Machine-learning estimates, not calculations

## P63/mcm Nb5N6(10-12) on Pnnm FeAs2(010)
estimated r²SCAN+rVV10 results
remark: this method failed a lab check: work of separation
work of separation per unit area: 1.9 J m-2

## Ca(111) in contact with Y2Si2O7(110)
estimated r²SCAN+rVV10 results
remark: this method failed a lab check: a work of adhesion's change between two substrates
interface separation energy: 1.2 J m-2

## orthorhombic NiGe(011) deposited on hexagonal Li3As(10-11)
estimated r²SCAN+rVV10 results
remark: this method failed a lab check: work of separation
work of separation per unit area: 1.3 J m-2

## hexagonal InGaO3(10-10) deposited on orthorhombic RuSb2(010)
estimated r²SCAN+rVV10 results
work of separation per unit area: 0.8 J m-2

## hexagonal Nb3Te4(10-10) deposited on orthorhombic ScGe(010)
estimated r²SCAN+rVV10 results
work of separation per unit area: 1.2 J m-2

## P63/mmc Nb4AlC3(0001) on P-6m2 MoP(10-11)
estimated r²SCAN+rVV10 results
work of separation per unit area: 4.4 J m-2

## tetragonal Zr3Te(110) deposited on hexagonal Zr5Si3(10-10)
estimated r²SCAN+rVV10 results
work of separation per unit area: 3.7 J m-2

## hexagonal Ho(10-11) deposited on cubic TiN(100)
estimated r²SCAN+rVV10 results
work of separation per unit area: 2.3 J m-2